Machine-learning estimates

Task: estimate the ML-r2SCAN+rVV10 and r2SCAN result for tetragonal In4Sb6Se13S6 (P-421m).
Answer: conduction-band Fröhlich electron–phonon coupling constant 1.24

Q: What does ML-r2SCAN give for hexagonal Rh7B3 (P63mc)?
A: The 550 nm reflectance is 62.5 %.

Task: estimate the ML-r2SCAN result for cubic Sr2RuCu (Fm-3m).
Answer: interband contribution to ε2 at 0.75 eV 26.4

Q: What does ML-r2SCAN+rVV10 give for CaAl5Sb4Te3P2 (P21/c)?
A: The effective hole mass for density of states calculations is 1.32 m₀.